| Formula | Symmetry | Functional | Energy of formation [eV per atom] |
|---|---|---|---|
| ScBi3Te6 (scandium bismuth telluride) | R3m | ML-hybrid DFT (HSE06) | -0.53 |
| Sr2MnPbO (strontium manganese lead oxide) | P3m1 | ML-r2SCAN+rVV10 | -1.42 |